formula	symmetry	method	remark	highest-frequency Γ mode without LO–TO splitting [1/cm]
NaLi3Hf4P4	P1, no. 1	ML-DFT-r2SCAN	without LO-TO splitting	439
In5GaS6	P21/m, no. 11	ML-r2SCAN+rVV10	without LO-TO splitting	326